According to ML-r2SCAN+rVV10, amorphous Zr32Hf31Ba22Si15 oxynitride with 29% N (remark: a learned potential made the glass) has an E of 99 GPa.

At the ML-RPBE level, the Al4TaZr (110) surface in F-43m shows an E_ad of O using RPBE of -1.83 eV.